Predictions of a model fitted to DFT (not first-principles results).

ML-r2SCAN predicts that the (100) facet of AgScCr2O8 [I-4m2] (from the bulk band edges) has a valence band maximum below the vacuum level of 6.80 eV.
ML-HSE06 gives IrAsS [Pca2_1] a high-frequency relative permittivity of 12.4.
ML-r²SCAN+rVV10 with HSE06 band edges gives Al on Se's site in AgAlSe2 [I-42d] (remark: further charges may be stable) a donor level (+/0) above Ev of 1.21 eV.
ML-r²SCAN+rVV10 gives KCsSiS3 [C2/m] a formation energy from the elements of -1.34 eV atom⁻¹.
ML-HSE06 predicts that Ge on C's site in GeC [F-43m] (remark: further charges may be stable) has a donor level (+/0) above Ev of 0.26 eV.
ML-r2SCAN gives the (10-10) facet of SrSi5 [P6/mmm] a work function φ of 3.12 eV.
ML-r2SCAN predicts that SbZrTaO6 [P-31c] has a static dielectric constant ε0 of 84.
ML-r²SCAN+rVV10 with HSE06 band edges predicts that the cubic Li2S(110)/perovskite CaSnO3(001) heterojunction has a valence band step from CaSnO3 to Li2S of 1.44 eV.
ML-r²SCAN with HSE06's shift predicts that amorphous In0.21Sb0.4P0.16Se0.23 (remark: a learned potential made the glass; this method failed a lab check) has an estimated Eg (Tauc) of 0.30 eV.
ML-r²SCAN with HSE06's shift predicts that amorphous Si0.7Ba0.15Ti0.15O1.85 (remark: a learned potential made the glass; this method failed a lab check) has an estimated Eg (Tauc) of 4.67 eV.
ML-r2SCAN predicts that a neutral vacant O site in InMn2O6 [P-3m1] (O-rich) has a formation energy E_f of 1.11 eV.
ML-r2SCAN gives amorphous Si0.46Ta0.27La0.27O2 (remark: a learned potential made the glass) a ΔEf of -3.17 eV atom⁻¹.